{"formula": "La2Ta3Rh3Au20", "sg": "Cmcm", "xc": "ML-r²SCAN", "reflectance at a wavelength of 633 nm [%]": 57.0}
{"formula": "Ca₃Lu₈Pb₃Au₈Se", "sg": "Cmcm, no. 63", "xc": "ML-r²SCAN", "reflectance at a wavelength of 633 nm [%]": 52.7}
{"formula": "CoMg2Zr", "sg": "P2/m", "xc": "ML-r²SCAN", "reflectance at a wavelength of 633 nm [%]": 58.5}
{"formula": "YZnCo2Nb", "sg": "I-4m2", "xc": "ML-r²SCAN", "reflectance at a wavelength of 633 nm [%]": 56.8}
{"formula": "HfPd₅", "sg": "Cmmm, no. 65", "xc": "ML-r²SCAN", "reflectance at a wavelength of 633 nm [%]": 53.6}
{"formula": "Sc₂CuSn₆", "sg": "Cmmm, no. 65", "xc": "ML-r²SCAN", "reflectance at a wavelength of 633 nm [%]": 65.7}
{"formula": "Sc₄Ir₃", "sg": "I4̄3d, no. 220", "xc": "ML-r²SCAN", "reflectance at a wavelength of 633 nm [%]": 56.1}
{"formula": "Ti₁₄MoZn", "sg": "Pcc2, no. 27", "xc": "ML-r²SCAN", "reflectance at a wavelength of 633 nm [%]": 57.9}
{"formula": "Pt₂AlSb", "sg": "Cmcm, no. 63", "xc": "ML-r²SCAN", "reflectance at a wavelength of 633 nm [%]": 58.1}
{"formula": "Sr₂Cu₄AgGa₃", "sg": "P4̄m2, no. 115", "xc": "ML-r²SCAN", "reflectance at a wavelength of 633 nm [%]": 73.2}
{"formula": "Au₂FeTa", "sg": "Fm3̄m, no. 225", "xc": "ML-r²SCAN", "reflectance at a wavelength of 633 nm [%]": 55.6}
{"formula": "NdCaSi", "sg": "I4/mmm, no. 139", "xc": "ML-r²SCAN", "reflectance at a wavelength of 633 nm [%]": 45.7}
{"formula": "Ca5Cu2Ga", "sg": "I4/mcm", "xc": "ML-r²SCAN", "reflectance at a wavelength of 633 nm [%]": 66.4}
{"formula": "Mn₂CoAl₃", "sg": "P4/mmm, no. 123", "xc": "ML-r²SCAN", "reflectance at a wavelength of 633 nm [%]": 52.1}
{"formula": "Ge₂Cu₂ZnAl", "sg": "Ibam, no. 72", "xc": "ML-r²SCAN", "reflectance at a wavelength of 633 nm [%]": 47.6}
{"formula": "Mn6Nb6Al3In6Ga2", "sg": "P4mm", "xc": "ML-r²SCAN", "reflectance at a wavelength of 633 nm [%]": 53.6}